crystal & space group & case & theory & result \\
\hline
BaHg6S5Cl5 & F222 & - & ML-r2SCAN+rVV10 and r2SCAN & e⁻ polaron eff. mass 0.85 m0 \\
La$_{3}$Ni$_{8}$Ag intermetallic & R3m & - & ML-r2SCAN & density of states at the Fermi energy 0.517 per eV per atom \\
CaAlH$_{5}$ (calcium aluminum pentahydride) & P2$_{1}$/c & calculated at 300 K & ML-r2SCAN & median phonon MFP for thermal transport 31.0 nm \\
In$_{7}$EuLi$_{14}$Cs$_{9}$Br$_{46}$ & P2$_{1}$ & - & ML-r2SCAN + spin-orbit coupling & coefficient α of the linear-in-k spin splitting in the conduction band 0.0777 eV Å \\
Tb$_{4}$MoIn intermetallic & F-43m & - & ML-r2SCAN & transverse elastic wave velocity v$_{t}$ 1.88 km/s \\
silver scandium selenide AgSc$_{5}$Se$_{8}$ & F-43m & - & ML-r2SCAN+rVV10 & spacing of the two lowest CBs 0.01 eV \\
MgTiRh10 & Cmmm & - & ML-r2SCAN & reflectance at 450 nm 71.4 % \\
barium vanadium oxide Ba$_{12}$V$_{4}$O$_{19}$ & P4/m & - & ML-r2SCAN & volume 17.6 Å3/atom \\
TiInPuO6 & P-31c & - & ML-r2SCAN+U & predicted band gap with SOC 1.38 eV \\
Ag$_{2}$Ga$_{3}$Mg intermetallic & Cmcm & - & ML-r2SCAN & interband ε$_{2}$ at 5 eV 2.81 \\
Yb5Bi3 & P63/mcm & - & ML-r2SCAN+rVV10 & product of bulk resistivity and mean free path (ρ$_{0λ}$) along the optimal axis 78 ×10⁻¹⁶ Ω m² \\
barium bismuth platinum oxide Ba$_{2}$BiPtO$_{6}$ & P2$_{1}$/c & - & ML-r2SCAN & transverse elastic wave velocity v$_{t}$ 2.37 km/s \\
lanthanum nickel aluminum sulfide La$_{3}$NiAlS$_{7}$ & P6$_{3}$ & - & ML-r2SCAN & pressure derivative of the band gap -28 meV/GPa \\
Ca4Zn3F14 & P-62m & - & ML-r2SCAN & e⁻ polaron eff. mass 1.81 m0 \\
Ac2SbAs & P63/mmc & - & ML-HSE06 & predicted band gap with SOC 0.14 eV \\
Rb3NiF7 & P4/mbm & - & ML-r2SCAN + spin-orbit coupling & hole-band spin splitting 0.00 meV \\